Compound, Symmetry, Case, Theory, Remark, Result
Ga(010)/1L PbI2 junction, -, -, ML-r2SCAN+rVV10, -, work of adhesion W_adh for rigid separation 0.2 J/m2
IrGe(001) [Pnma]/CaMg2N2(0001) [P-3m1] interface, -, -, ML-r2SCAN+rVV10 with HSE06 band edges, this method failed a lab check, electron injection barrier 2.0 eV
BaCeN2, No. 8, -, ML-DFT-r2SCAN, -, G-modulus 36 GPa
Ba5Sn2, No. 15, -, ML-DFT-r2SCAN, -, Drude plasma frequency 0.7 eV
ZnCd2Se2S, No. 166, "S hopping between interstitial positions, path: the easiest", ML-r2SCAN+rVV10 on a learned potential's paths, -, migration energy ΔE_m 0.5 eV
Sr4YHf2ScAs8, No. 221, -, ML-r2SCAN+rVV10, -, bulk modulus B_0 69 GPa
(01-18) Li4Pm2TlPt surface, No. 166, -, ML-DFT-r2SCAN, -, E_vac − E_F 3.0 eV
B2O3, I213, "O migration by the vacancy mechanism, charge: 3, path: the easiest", ML-HSE06 on a learned potential's paths, -, migration energy ΔE_m 0.7 eV
C18H8AgF4N2O4, P-1, -, ML-r2SCAN+rVV10, -, effective mass (holes) 9 m₀
non-crystalline Ni66Al15P19 (at.%), -, -, ML-DFT-r2SCAN, a learned potential made the glass; the modulus is about 15% above a fully relaxed glass's, tensile modulus 127 GPa
C13H17NO4S, No. 99, -, ML-DFT-r2SCAN, -, electronic contribution to the dielectric constant 2.6
Cs3CuWSeS4, No. 36, -, ML-DFT-r2SCAN, -, bulk modulus B_0 12 GPa
Pb(111) on MoB2(10−14) (rhombohedral MoB2 structure), -, -, ML-r2SCAN+rVV10, this method failed a lab check, interfacial cleavage energy 1.6 J/m2
Sr3PbF28, P21/c, "(11-3) surface, from the bulk band edges", ML-DFT-HSE06, -, valence band maximum below the vacuum level 10.4 eV
Sc3BO6, No. 36, -, ML-DFT-r2SCAN, -, "lattice contribution to the thermal conductivity at 300 K (directional average, single isotope per element, r2SCAN + BTE) 6 W/m-K"
KInFI, P4mm, -, ML-r2SCAN+rVV10, -, CBM effective mass 0.4 m₀